Estimates for ideal, clean interfaces

{"formula": "TiTe2(0001) on top of InGaP2(112) [zincblende (110)]", "xc": "ML-predicted r2SCAN+rVV10", "remark": "this method failed a lab check: work of separation", "work per unit area to separate the interface into two free surfaces [J/m²]": 0.3}
{"formula": "Cr(110) on a Sc2Si2O7(110) substrate", "xc": "ML-predicted r2SCAN+rVV10", "remark": "this method failed a lab check: a work of adhesion's change between two substrates", "reversible work per unit area to separate the interface into two free surfaces [J/m²]": 1.3}
{"formula": "Pr(0001) on top of CaMg2As2(10-11)", "xc": "ML-predicted r2SCAN+rVV10", "remark": "this method failed a lab check: work of separation", "work per unit area to separate the interface into two free surfaces [J/m²]": 1.3}
{"formula": "NiMnSb(111) on top of TaGe2(10-11)", "xc": "ML-predicted r2SCAN+rVV10", "work per unit area to separate the interface into two free surfaces [J/m²]": 3}
{"formula": "Sc2Te3(001) on top of PtAs2(110)", "xc": "ML-predicted r2SCAN+rVV10", "work per unit area to separate the interface into two free surfaces [J/m²]": 1.1}
{"formula": "Fm-3m K2Te(110) on Fd-3m ZnAl2O4(110)", "xc": "ML-predicted r2SCAN+rVV10", "work per unit area to separate the interface into two free surfaces [J/m²]": 0.8}
{"formula": "Pd(001) on an Y-terminated YB2(0001) substrate", "xc": "ML-predicted r2SCAN+rVV10", "remark": "this method has passed no lab check, and failed one on pairs that react", "reversible work per unit area to separate the interface into two free surfaces [J/m²]": 4.6}
{"formula": "MgO(100) on top of CsH(100)", "xc": "ML-predicted r2SCAN+rVV10", "work per unit area to separate the interface into two free surfaces [J/m²]": 0.3}
{"formula": "hexagonal NbN(10-12) on top of AgGaS2(101)", "xc": "ML-predicted r2SCAN+rVV10", "remark": "this method failed a lab check: work of separation", "work per unit area to separate the interface into two free surfaces [J/m²]": 2.9}
{"formula": "P63/mmc Ru2B3(10-11) on I-42d MgGeAs2(001)", "xc": "ML-predicted r2SCAN+rVV10", "remark": "this method failed a lab check: work of separation", "work per unit area to separate the interface into two free surfaces [J/m²]": 2.3}
{"formula": "I4/mmm WSi2(101) on P-3m1 CaMg2Sb2(0001)", "xc": "ML-predicted r2SCAN+rVV10", "remark": "this method failed a lab check: work of separation", "work per unit area to separate the interface into two free surfaces [J/m²]": 1.4}
{"formula": "Pm-3m NdZn(100) on Fm-3m LaN(100)", "xc": "ML-predicted r2SCAN+rVV10", "remark": "this method failed a lab check: work of separation", "work per unit area to separate the interface into two free surfaces [J/m²]": 2.2}
{"formula": "MgCu2(110) on top of SiO2(110) [I-42d]", "xc": "ML-predicted r2SCAN+rVV10", "remark": "this method failed a lab check: work of separation", "work per unit area to separate the interface into two free surfaces [J/m²]": 1.9}
{"formula": "I4/mmm Mn2Au(103) on Im-3m Li(100)", "xc": "ML-predicted r2SCAN+rVV10", "work per unit area to separate the interface into two free surfaces [J/m²]": 1.8}
{"formula": "NiAs(10-10) on top of trigonal SiO2(10-10)", "xc": "ML-predicted r2SCAN+rVV10", "remark": "this method failed a lab check: work of separation", "work per unit area to separate the interface into two free surfaces [J/m²]": 1.5}
{"formula": "Co2MnSi(110) on top of BaO(100)", "xc": "ML-predicted r2SCAN+rVV10", "remark": "this method failed a lab check: work of separation", "work per unit area to separate the interface into two free surfaces [J/m²]": 0.8}
{"formula": "TaNi2(110) on top of YGa2(10-11)", "xc": "ML-predicted r2SCAN+rVV10", "work per unit area to separate the interface into two free surfaces [J/m²]": 3.1}
{"formula": "Cu3PSe4(010) on top of SrUO4(01-12)", "xc": "ML-predicted r2SCAN+rVV10", "work per unit area to separate the interface into two free surfaces [J/m²]": 0.7}
{"formula": "Ni3Si(100) on top of LaSn3(100)", "xc": "ML-predicted r2SCAN+rVV10", "work per unit area to separate the interface into two free surfaces [J/m²]": 3.6}
{"formula": "Cr3C2(001) on top of Pr(0001)", "xc": "ML-predicted r2SCAN+rVV10", "work per unit area to separate the interface into two free surfaces [J/m²]": 3.3}
{"formula": "Pm-3n V3Ge(110) on Fd-3m LuIr2(110)", "xc": "ML-predicted r2SCAN+rVV10", "work per unit area to separate the interface into two free surfaces [J/m²]": 5.7}
{"formula": "Fd-3m LaRu2(110) on Amm2 BaTiO3(010)", "xc": "ML-predicted r2SCAN+rVV10", "remark": "this method failed a lab check: work of separation", "work per unit area to separate the interface into two free surfaces [J/m²]": 1.9}
{"formula": "CoSn(20-21) on top of NiSb(10-10)", "xc": "ML-predicted r2SCAN+rVV10", "work per unit area to separate the interface into two free surfaces [J/m²]": 1.6}
{"formula": "Im-3m Ta(100) on P-6m2 WN(10-10)", "xc": "ML-predicted r2SCAN+rVV10", "work per unit area to separate the interface into two free surfaces [J/m²]": 4.1}